silver indium gallium oxide (Ag₂InGaO₄) (P3̄m1), N substitutional on O; ML-r²SCAN with HSE06 band edges (remark: further charges may be stable); acceptor ionization energy (0/-1) 0.79 eV
strontium aluminum arsenide (Sr₃AlAs₃) (Cmce), Ti substitutional on Al; ML-hybrid DFT (HSE06) (remark: further charges may be stable); acceptor ionization energy (0/-1) 1.47 eV
BaZn2(VO4)2 (P21/c), Si on V's site; ML-r²SCAN with HSE06 band edges (remark: further charges may be stable); acceptor ionization energy (0/-1) 1.62 eV
Gd₂SiO₄Te (Pbcm), Gd-on-Si antisite; ML-r²SCAN with HSE06 band edges (remark: further charges may be stable); acceptor ionization energy (0/-1) 0.20 eV
Cu4Hf7S16 (R3m), V on Cu's site; ML-hybrid DFT (HSE06) (remark: further charges may be stable); acceptor ionization energy (0/-1) 1.45 eV
Cs₄Sr₂U₄Se₇S₇ (P1̄), vacancy on the S sublattice; ML-DD-RSH-CAM (remark: further charges may be stable); acceptor ionization energy (0/-1) 2.24 eV
silver beryllium gallium sulfide (AgBe₂GaS₄) (I4̄2m), Mn substitutional on Ga; ML-r²SCAN with HSE06 band edges (remark: further charges may be stable); acceptor ionization energy (0/-1) 1.05 eV
AgCuCdSiSe₄ (I4̄), N substitutional on Se; ML-hybrid DFT (HSE06) (remark: further charges may be stable); acceptor ionization energy (0/-1) 0.30 eV
zinc tin sulfide (Zn₁₅SnS₁₆) (P3m1), Li substitutional on Sn; ML-r²SCAN+rVV10 with HSE06 band edges (remark: further charges may be stable); acceptor ionization energy (0/-1) 0.28 eV
InSbS3 (Pnma), S on In's site; ML-r²SCAN+rVV10 with HSE06 band edges (remark: further charges may be stable); acceptor ionization energy (0/-1) 1.19 eV
SnGeS₃ (P2₁/c), Pd substitutional on Ge; ML-hybrid DFT (HSE06) (remark: further charges may be stable); acceptor ionization energy (0/-1) 0.47 eV
Zn₄B₂S₆O₂₅ (P3̄), S-on-B antisite; ML-hybrid DFT (HSE06) (remark: further charges may be stable); acceptor ionization energy (0/-1) 4.28 eV
barium magnesium telluride (BaMgTe₂) (Pnma), Sb substitutional on Te; ML-r²SCAN+rVV10 with HSE06 band edges (remark: further charges may be stable); acceptor ionization energy (0/-1) 0.72 eV
bismuth scandium sulfide (BiScS₃) (Pnma), vanadium substitutional on Sc; ML-r²SCAN+rVV10 with HSE06 band edges (remark: further charges may be stable); acceptor ionization energy (0/-1) 1.47 eV
Ir2Pt(BO3)2F2 (I41/amd), O on F's site; ML-r²SCAN with HSE06 band edges (remark: further charges may be stable); acceptor ionization energy (0/-1) 1.12 eV
RbSbS₂ (P1̄), Si substitutional on Sb; ML-r²SCAN+rVV10 with HSE06 band edges (remark: further charges may be stable); acceptor ionization energy (0/-1) 1.27 eV
grossite (CaAl₄O₇), N substitutional on O; ML-hybrid DFT (HSE06) (remark: further charges may be stable); acceptor ionization energy (0/-1) 2.32 eV
barium hafnium oxide (Ba₄Hf₃O₁₀) (I4/mmm), La substitutional on Hf; ML-r²SCAN with HSE06 band edges (remark: further charges may be stable); acceptor ionization energy (0/-1) 0.97 eV
calcium magnesium tin oxide (CaMgSn₂O₆) (R3), vacancy on the Ca sublattice; ML-hybrid DFT (HSE06) (remark: further charges may be stable); acceptor ionization energy (0/-1) 1.55 eV
lanthanum oxide (La₂O₃) (Ia3̄), vacancy on the O sublattice; ML-DFT (r2SCAN) (remark: further charges may be stable); acceptor ionization energy (0/-1) 4.53 eV
CaSiAsP (I2₁2₁2₁), Ir substitutional on P; ML-r²SCAN with HSE06 band edges (remark: further charges may be stable); acceptor ionization energy (0/-1) 0.94 eV
copper cadmium titanium sulfide (CuCdTiS₃) (Cm), vacancy on the S sublattice; ML-hybrid DFT (HSE06) (remark: further charges may be stable); acceptor ionization energy (0/-1) 1.26 eV
orthorhombic Ru₂Si₃, B substitutional on Si; ML-r²SCAN with HSE06 band edges (remark: further charges may be stable); acceptor ionization energy (0/-1) 0.00 eV
Na2InIrS4 (P2/c), Na vacancy; ML-hybrid DFT (HSE06) (remark: further charges may be stable); acceptor ionization energy (0/-1) 0.13 eV
CuIn3P2Se2 (P-4m2), B on P's site; ML-DD-RSH-CAM (remark: further charges may be stable); acceptor ionization energy (0/-1) 0.27 eV
lead indium gallium telluride (Pb₂InGaTe₅) (Pna2₁), interstitial H atom; ML-hybrid DFT (HSE06) (remark: further charges may be stable); acceptor ionization energy (0/-1) 0.90 eV
MgSeO₄ (Pnma), Fe substitutional on Mg; ML-r²SCAN with HSE06 band edges (remark: further charges may be stable); acceptor ionization energy (0/-1) 5.28 eV
Dy₃ONSe₂ (C2/m), N-on-Se antisite; ML-r²SCAN with HSE06 band edges (remark: further charges may be stable; 4f levels left out); acceptor ionization energy (0/-1) 0.77 eV
Ge4Se3Te (P-1), N on Te's site; ML-r²SCAN+rVV10 with HSE06 band edges (remark: further charges may be stable); acceptor ionization energy (0/-1) 0.05 eV
Tl2VGaP2Se2O14 (P-1), Si on V's site; ML-r²SCAN with HSE06 band edges (remark: further charges may be stable); acceptor ionization energy (0/-1) 1.88 eV
Ca4Si2O7F2 (P21/c), Ga on Si's site; ML-r²SCAN with HSE06 band edges (remark: further charges may be stable); acceptor ionization energy (0/-1) 1.60 eV
Cd₉Hg₃Se₄S₈ (C2), Se-on-Cd antisite; ML-hybrid DFT (HSE06) (remark: further charges may be stable); acceptor ionization energy (0/-1) 1.47 eV